Throughout this document, values are a machine-learned model's estimates of what the named functional would produce, not calculations or measurements. Some random noise has been added.

We report the ML-HSE06 binding energy (cost of moving the two defects far apart, all species neutral) for one As atom in place of a host O atom in the first coordination shell of a single Cu interstitial in ZnO as 2.57 eV.
Density functional theory with ML-HSE06 puts the pair binding strength (energy by which the neutral pair lies below its separate neutral constituents) for C at an interstitial site and Sb substituting for As side by side in In0.5Ga0.5As, with In and Ga in alternate (001) planes (the real alloy is mostly random) at 0.6 eV.
For one N atom in place of a host As atom and Zn occupying one B site on neighbouring sites in zinc-blende BAs, the ML-HSE06 neutral-pair binding energy (positive when the pair is more stable than its separate neutral parts) is 1.9 eV.
Going by ML-HSE06, the pair binding energy (energy of the isolated neutral defects minus that of the neutral pair) for SnO (P4/nmm) in which a vacancy left by a missing Sn atom has captured Mn at an interstitial site should be 2.0 eV.
The predicted pair dissociation energy (energy needed to split the neutral pair into isolated neutral defects) for an extra Mo atom between lattice sites as a nearest neighbour of substitutional As on the Si site in zircon, ZrSiO4, using ML-HSE06, is about 1.1 eV.
Within ML-HSE06, the binding energy (separated minus paired, all defects neutral) for an empty As lattice site paired with Ge substituting for B at nearest-neighbour distance in BAs comes to about 3.2 eV.
Evaluating the pair binding strength (energy by which the neutral pair lies below its separate neutral constituents) for P on the Te sublattice paired with O occupying one Te site at nearest-neighbour distance in zinc-blende CdTe with ML-HSE06 gives about 0.12 eV.
The entry for As on the Zn sublattice next to a single Br atom replacing O in ZnO records the ML-HSE06 binding energy (cost of moving the two defects far apart, all species neutral) as -0.7 eV.
The ML-HSE06 value of the neutral-pair binding energy for the first-neighbour pair formed by the Cr-on-Zn substitution and the Cl_i defect in ZnTe is about 3.3 eV.
The ML-HSE06 number for the association energy (energy released on pairing, with all species neutral) of substitutional vanadium on the Cd site paired with Sn occupying one Cd site at nearest-neighbour distance in zinc-blende CdTe is about 1.34 eV.
The entry for a single N atom replacing O with one Te atom in place of a host O atom as its nearest neighbour in fluorite CeO2 (remark: all defects neutral) records the ML-HSE06 defect-defect binding energy as about 1.3 eV.
The predicted pairwise binding energy for the nearest-neighbour pair of the W interstitial and the Zr_i defect in HfZrO4 (Pc) (remark: all defects neutral), using ML-HSE06, is about 0.5 eV.
What does ML-HSE06 give for the defect binding energy (pair and separate parts all uncharged, positive means bound) of the nearest-neighbour pair of a single Nb interstitial and the Cr-on-Al substitution in α-Al2O3? about 4.3 eV.
The value we adopt for the ML-HSE06 pairwise binding energy of bulk 2H-MoS2 containing an interstitial Au atom and a single Si atom replacing S as nearest neighbours (remark: all defects neutral) is 1.6 eV.
Within the ML-HSE06 approximation, the defect binding energy (pair and separate parts all uncharged, positive means bound) for the Ga vacancy in the first coordination shell of Hf at a site normally held by Ga in GaN takes the value 2.9 eV.
